1. AgCu2TeSe (P21/m), neutral Te vacancy, Te-rich: ML-r2SCAN defect formation energy without geometry optimisation 1.9 eV
2. ZnTiN2 (zinc titanium nitride) (Pna21), V(N) (q = 0) defect, in the nitrogen-rich limit: ML-r2SCAN defect formation energy without geometry optimisation 4.1 eV
3. Ni5ErB2 (Immm), V(B) (q = 0) defect, in the boron-rich limit: ML-r2SCAN defect formation energy without geometry optimisation 1.9 eV
4. TaCuO3 (C2/m), V(Cu) (q = 0) defect, in the copper-rich limit: ML-r2SCAN defect formation energy without geometry optimisation 1.2 eV